Output of a DFT surrogate for real and hypothetical materials:

ML-PBEsol predicts that C32 Fe1 Lu25 Ti6 (Pm-3m, no. 221) has a magnitude of the spin polarization at the Fermi level of 11.1 %.

ML-r²SCAN predicts that Fe2 Sc6 Tl1 (Immm, no. 71) has a magnitude of the spin polarization at the Fermi level of 11.7 %.

ML-r²SCAN predicts that Be1 Mn28 (I-43m, no. 217) has a magnitude of the spin polarization at the Fermi level of 1.8 %.

ML-r²SCAN predicts that Ag7 Ba24 Cu1 (C2/m, no. 12) has a magnitude of the spin polarization at the Fermi level of 5.9 %.